{"formula": "non-crystalline Sn–Se (41 at.% Sn and 59 at.% Se)", "xc": "ML-r2SCAN+rVV10", "remark": "a learned potential made the glass", "E-modulus [GPa]": 24.2}